Estimated by a model fitted to DFT

According to ML-estimated r²SCAN+rVV10, Fm-3m Co(100) on P42/mnm IrO2(110) has a work of interfacial separation of 3 J/m².

According to ML-estimated r²SCAN+rVV10, Pm-3m BaZrO3(110) on F-43m AlSb(110) has a work of interfacial separation of 1.6 J/m².